These calculated values have been blurred a little, so none is exact.

We consider monolayer PdSe2 on VS2, for which the approximate r²SCAN+rVV10 unrelaxed work of adhesion is about 0.13 J m-2.
Estimated unrelaxed work of adhesion for the HfN (100)/single-layer MoSe2 contact (approximate r²SCAN+rVV10): about 1.11 J m-2.
Question: For monolayer GeSe on Cd(0001), what is the unrelaxed work of adhesion in approximate r²SCAN+rVV10? Answer: about 0.73 J m-2.
Property: unrelaxed work of adhesion; system: the Y (0001)/single-layer SnSe contact (remark: the sheet didn't stay whole); approximate r²SCAN+rVV10 value: about 3.8 J m-2.
For reference, the approximate r²SCAN+rVV10 unrelaxed work of adhesion for the Cr (100)/single-layer SnS2 contact (remark: the sheet didn't stay whole) is 8.6 J m-2.
The approximate r²SCAN+rVV10 result for the unrelaxed work of adhesion of monolayer PdSe2 on CuZn(110) (remark: the sheet didn't stay whole) is 2.8 J m-2.
Our approximate DFT (r2SCAN) estimate of the unrelaxed W_sep for crystalline Ti3V on amorphous HfO2 with 2 O/nm² between them (remark: a learned potential made the glass) is 4.23 J m-2.
Question: For the Cu (100)/single-layer SnSe2 contact (remark: the sheet didn't stay whole), what is the unrelaxed work of adhesion in approximate r²SCAN+rVV10? Answer: 2.01 J m-2.
In the case of monolayer HfSe2 on graphite, the unrelaxed work of adhesion from approximate r²SCAN+rVV10 is about 0.29 J m-2.
For Re3W/ZrO2 (remark: a learned potential made the glass), the unrelaxed W_sep expected from approximate DFT (r2SCAN) is about 3.26 J m-2.
